Predictions of a model fitted to DFT for real and hypothetical materials (not first-principles results):

[ML-r2SCAN meta-GGA] CuDy₂Pd (P2₁/m) (remark: 4f moments left out): normalized volume derivative of the magnetic moment, (V/M)(dM/dV) = 0.76
[ML-r2SCAN meta-GGA] GeNiRh₂ (I4₁/amd): normalized volume derivative of the magnetic moment, (V/M)(dM/dV) = 1.31